Learned estimates of DFT results for possibly hypothetical materials (not simulated directly)

## SrNb2InSiC3 in P63/mmc, Nb migration by the vacancy mechanism, path: the easiest
ML-r²SCAN on a learned potential's paths results
migration barrier: 3.46 eV

## famatinite-type Cu3AsSe4, vacancy-mediated Cu self-diffusion, path: the easiest
ML-r²SCAN on a learned potential's paths results
migration barrier: 0.79 eV